Estimated by a model fitted to DFT

Crystal  Case  Functional  Remark  Position of the -1/-2 level above the VBM [eV]
m-ZrO2  first-neighbour pair formed by the K_i defect and the Mo-on-Zr substitution  surrogate HSE06  shallow levels aren't counted  5.19